Estimated by a model fitted to DFT

ML-predicted HSE06 gives an aluminum atom occupying a hafnium site paired with copper in place of one hafnium atom in HfO2 in Pca21 an energy gain upon Al_Hf(-1) + Cu_Hf(0) → Al_Hf–Cu_Hf(-1) of 1.08 eV.